Estimated by a model fitted to DFT

## o-HfO<sub>2</sub> (#29), Cr<sub>i</sub>–F<sub>i</sub> complex
estimated HSE results
E<sub>b</sub> (positive means attraction) for neutral pair from neutral constituents: 3.02 eV

## bixbyite In<sub>2</sub>O<sub>3</sub> (#206), Te<sub>O</sub>–Te<sub>O</sub> complex
estimated HSE results
E<sub>b</sub> (positive means attraction) for Te<sub>O</sub><sup>×</sup> + Te<sub>O</sub><sup>×</sup> -> (Te<sub>O</sub>–Te<sub>O</sub>)<sup>×</sup>: 0.4 eV

## wurtzite ZnO (P63mc), interstitial Co next to interstitial Zn
estimated HSE results
E<sub>b</sub> (positive means attraction) for Co<sub>i</sub><sup>••</sup> + Zn<sub>i</sub><sup>••</sup> -> (Co<sub>i</sub>–Zn<sub>i</sub>)<sup>••••</sup>: -1.47 eV

## zinc-blende GaP (#216), Ge<sub>Ga</sub>–Hf<sub>Ga</sub> complex
ML-HSE results
E<sub>b</sub> (positive means attraction) for Ge<sub>Ga</sub><sup>•</sup> + Hf<sub>Ga</sub><sup>•</sup> + e⁻ -> (Ge<sub>Ga</sub>–Hf<sub>Ga</sub>)<sup>•</sup>: -0.26 eV

## CuAu-type In<sub>0.5</sub>Ga<sub>0.5</sub>As, Cl<sub>As</sub>–Y<sub>Ga</sub> complex, ordered alloy structure
ML-HSE results
E<sub>b</sub> (positive means attraction) for E<sub>F</sub> at the VBM: 0.39 eV

## anatase TiO2 (I41/amd), Ge on Ti's site next to Re on Ti's site
surrogate HSE results
E<sub>b</sub> (positive means attraction) for neutral pair from neutral constituents: 0 eV

## zinc-blende GaAs, Al<sub>Ga</sub>–Te<sub>As</sub> complex
ML-predicted HSE results
E<sub>b</sub> (positive means attraction) for Al<sub>Ga</sub><sup>×</sup> + Te<sub>As</sub><sup>•</sup> -> (Al<sub>Ga</sub>–Te<sub>As</sub>)<sup>•</sup>: -0.01 eV

## ZrSiO4 (I41/amd), interstitial Co next to interstitial Cu
ML-estimated HSE results
E<sub>b</sub> (positive means attraction) for Co<sub>i</sub><sup>•</sup> + Cu<sub>i</sub><sup>•</sup> -> (Co<sub>i</sub>–Cu<sub>i</sub>)<sup>••</sup>: 0.07 eV

## monoclinic ZrO<sub>2</sub>, C<sub>O</sub>–Mn<sub>i</sub> complex
ML-predicted HSE results
E<sub>b</sub> (positive means attraction) for neutral pair from neutral constituents: 2.54 eV

## ordered Hf<sub>0.5</sub>Zr<sub>0.5</sub>O<sub>2</sub> (#7), Ga<sub>Hf</sub>–Sc<sub>Hf</sub> complex, ordered alloy structure
ML-predicted HSE results
E<sub>b</sub> (positive means attraction) for Ga<sub>Hf</sub><sup>•</sup> + Sc<sub>Hf</sub><sup>×</sup> -> (Ga<sub>Hf</sub>–Sc<sub>Hf</sub>)<sup>•</sup>: 0.88 eV

## diamond cubic Si (#227), Cl<sub>Si</sub>–Pt<sub>Si</sub> complex
surrogate HSE results
E<sub>b</sub> (positive means attraction) for Cl<sub>Si</sub><sup>•</sup> + Pt<sub>Si</sub>′ -> (Cl<sub>Si</sub>–Pt<sub>Si</sub>)<sup>×</sup>: 1.96 eV

## 2H-WSe<sub>2</sub>, La<sub>W</sub>–Re<sub>W</sub> complex
ML-predicted HSE results
E<sub>b</sub> (positive means attraction) for La<sub>W</sub><sup>×</sup> + Re<sub>W</sub><sup>•</sup> -> (La<sub>W</sub>–Re<sub>W</sub>)<sup>•</sup>: 0.29 eV

## alpha-Al2O3 (R-3c), interstitial Li next to interstitial O
surrogate HSE results
E<sub>b</sub> (positive means attraction) for neutral pair from neutral constituents: 4.4 eV

## alpha-quartz GeO2 (P3121), Br on O's site next to F on O's site
ML-HSE results
E<sub>b</sub> (positive means attraction) for Br<sub>O</sub><sup>•</sup> + F<sub>O</sub><sup>•</sup> -> (Br<sub>O</sub>–F<sub>O</sub>)<sup>••</sup>: -0.31 eV

## CaF2 (Fm-3m), Y on Ca's site next to a vacancy of F
surrogate HSE results
E<sub>b</sub> (positive means attraction) for Y<sub>Ca</sub><sup>•</sup> + V<sub>F</sub><sup>•</sup> -> (Y<sub>Ca</sub>–V<sub>F</sub>)<sup>••</sup>: -0.63 eV

## sinoite (Si<sub>2</sub>N<sub>2</sub>O), Na<sub>Si</sub>–V<sub>O</sub> complex
ML-predicted HSE results
E<sub>b</sub> (positive means attraction) for Na<sub>Si</sub>′′′ + V<sub>O</sub><sup>×</sup> -> (Na<sub>Si</sub>–V<sub>O</sub>)′′′: 1.41 eV